Pb2CuO2F2 (I4/mmm) by ML-r2SCAN+rVV10 => electron mass (in the ab plane) 0.8 m_e
BiWF6 (R-3) by ML-r2SCAN+U => electron mass (in the ab plane) 0.8 m_e
K2ZnF4 (I4/mmm) by ML-DFT (r2SCAN) => electron mass (in the ab plane) 0.5 m_e
KCr3Se3 (P63/m) by ML-DFT (r2SCAN) => electron mass (in the ab plane) 5 m_e
Sr8N5Br (I-4) by ML-r2SCAN+rVV10 => electron mass (in the ab plane) 0.4 m_e
ZnNi2F6 (P42/mnm) by ML-r2SCAN+U => electron mass (in the ab plane) 0.6 m_e
Li2PtCl6 (R-3) by ML-r2SCAN+rVV10 => electron mass (in the ab plane) 4 m_e
Pb4MnF10 (R-3m) by ML-DFT (r2SCAN) => electron mass (in the ab plane) 0.8 m_e
Ba3BeRu2O9 (P63/mmc) by ML-DFT (r2SCAN) => electron mass (in the ab plane) 4 m_e
InSbPoO6 (P-31c) by ML-r2SCAN+U => electron mass (in the ab plane) 0.5 m_e
MgMn3I8 (R-3m) by ML-r2SCAN+U+rVV10 => electron mass (in the ab plane) 0.9 m_e
NaCoSe2 (R3m) by ML-DFT (r2SCAN) => electron mass (in the ab plane) 0.4 m_e
EuYV2O8 (I-4m2) by ML-DFT (r2SCAN) => electron mass (in the ab plane) 34 m_e
6H-perovskite Ba3ZnOs2O9 by ML-DFT (r2SCAN) => electron mass (in the ab plane) 4 m_e
NaRb2PSe4 (I-42m) by ML-DFT (r2SCAN) => electron mass (in the ab plane) 0.6 m_e
Cs2TlCaCl5 (P4/mmm) by ML-r2SCAN+rVV10 => electron mass (in the ab plane) 0.6 m_e
K2SeF2Br4 (I4/m) by ML-r2SCAN+rVV10 => electron mass (in the ab plane) 0.7 m_e
NaSrScI6 (P-31c) by ML-r2SCAN+rVV10 => electron mass (in the ab plane) 6 m_e
LaCeO2S (P3m1) by ML-DFT (r2SCAN) => electron mass (in the ab plane) 2.3 m_e
K8PbO6 (P4/mmm) by ML-DFT (r2SCAN) => electron mass (in the ab plane) 0.6 m_e
Ca2AlNbO6 (I4/m) by ML-DFT (r2SCAN) => electron mass (in the ab plane) 1.9 m_e
Zn4MnS5 (P3m1) by ML-DFT (r2SCAN) => electron mass (in the ab plane) 2.5 m_e
Cs2Ge2I5BrF2 (P63mc) by ML-r2SCAN+rVV10 => electron mass (in the ab plane) 0.3 m_e
TiH2I3 (P63/mmc) by ML-r2SCAN+U+rVV10 => electron mass (in the ab plane) 11 m_e